Estimates, from a fitted model

For each compound: ML-estimated total thermal conductivity [W/(cm K)]; ML-estimated enthalpy of formation from the elements [eV atom⁻¹]
Sn6Re: 0.09 -0.03
Cs2ZrTe3: 0.0067 -1.23
La4Y2O9: 0.039 -3.80
VNiSb: 0.051 -0.26
V2PdS6 (C2/m): 0.12 -0.74
RbCoW2O8 (C2/c): 0.023 -2.08
MgCuSe2: 0.065 -0.78
Eu2Zn15Pb3: 0.17 -0.21
Cd8Sn3Ge: 0.23 -0.01
AgBiTeO: 0.0061 -0.60
Ba2SiSe2S2: 0.009 -1.83
Nb4GeTe4: 0.012 -0.53
Mn(SiW)2: 0.10 -0.30
NaPrSe2: 0.023 -1.90
Sc0.46Yb1.54Si2O7: 0.039 -3.50
K5CuSb2 (R-3m): 0.010 -0.44